## trigonal K1 P1 Te2 Y2 (P-3m1, trigonal), (01-12) face
ML-DFT (r2SCAN) results
surface energy: 0.4 J/m2